Estimated by a model fitted to DFT

At the ML-r2SCAN+rVV10 level, the OsAl2(101)/HfS2(0001) interface shows a work of separation of 0.7 J/m².

According to ML-r2SCAN+rVV10, the SiGe(110)/BAs(110) interface has a work of separation of 2 J/m².